Rough figures, taken from calculations and perturbed at random.

The approximate r2SCAN+rVV10 with HSE06 band edges prediction for the conduction offset (film less substrate) of F-43m CdTe(100) on Pm-3m Mg3NF3(100) is -2.3 eV.
Modelling Pt migration by the interstitial mechanism in Al2O3 (C2/m, θ-phase, charge 0) with approximate HSE06 hybrid DFT, one finds that the migration barrier (along [0 1 0]) is 0.90 eV.
We report the approximate r2SCAN meta-GGA migration barrier (in all three dimensions) for Ge migration by the interstitial mechanism in C (Fd-3m, diamond-cubic, charge 0, unpaired electrons: 2) (remark: If the spin changes on the way, to 0 unpaired electrons, the barrier in r2SCAN could be as low as 7.22 eV, or lower if opposite spins part; If the spin changes on the way, to 0 unpaired electrons, the barrier in HSE06 could be as low as 7.20 eV, or lower if opposite spins part) as 7.48 eV.
Based on approximate HSE06 hybrid DFT, the binding energy (positive if they attract) (between neutral defects) for a F–F defect pair (F_O–F_O) in cubic Y2O3 (Ia-3) is estimated at about 0.62 eV.
Applied to Mn-doped hcp-Co at 850 K, approximate r2SCAN meta-GGA gives the free energy of segregation to grain boundaries as about -0.73 eV.
Note that the approximate r2SCAN+rVV10 with HSE06 band edges electron barrier for Ni(111) on Ca-ended CaSnO3(010) (orthorhombic perovskite structure) is about 0.43 eV.
The entry for the junction between LaSc0.25Al0.75O3 and LaGaO3, strained to LaGaO3 (001) records the approximate dielectric-dependent hybrid with spin–orbit coupling hole barrier from the first layer into the second as about 0.06 eV.
